YBi6SbS12 [P21/m]; ML-r2SCAN; electronic contribution to the dielectric constant from r2SCAN: 10.6
trigonal ZnBe3Se4 [P3m1, trigonal], T = 300 K; ML-r2SCAN+rVV10; monoisotopic lattice thermal conductivity: 32.0 W m⁻¹ K⁻¹
hexagonal Nb3Ta2Ga3 [P63/mcm, hexagonal]; ML-r2SCAN+rVV10; estimated band-gap energy: 0.00 eV
monoclinic FrLi5(BO3)2 [C2/c, monoclinic]; ML-r2SCAN; B_0: 63 GPa
ScTiIrCu [F-43m]; ML-r2SCAN; formation energy: -0.62 eV/atom
Se60Si26Te14 glass; ML-r2SCAN+D3 (remark: a learned potential made the glass); ΔE_f: -0.27 eV/atom
monoclinic gadolinium metaborate (GdB3O6) [Cc, monoclinic]; ML-r2SCAN; static dielectric constant: 7.5
rhombohedral K4La3InO8 [R-3m, rhombohedral], native K interstitial, defect formation energy minimized over growth conditions; ML-r2SCAN with HSE06 band edges (remark: further charges may be stable); formation energy with the Fermi level at midgap: 1.19 eV